Compound & Space group & Functional & Result \\
\hline
TlAuBr$_{6}$ & No. 2 & ML-r2SCAN+rVV10 & predicted VBM–CBM gap 1.2 eV \\
Ba4PtTi3O12 & P3m1 & ML-hybrid DFT (HSE06) & electronic dielectric constant 5.0 \\